Task: estimate the ML-r²SCAN+rVV10 result for CsPb<sub>2</sub>BiCl<sub>8</sub> (P2/m).
Answer: splitting between the lowest and second-lowest conduction bands 0.37 eV

Task: estimate the ML-r²SCAN+rVV10 result for Ca4NPBr2 (P2/m).
Answer: splitting between the lowest and second-lowest conduction bands 0.28 eV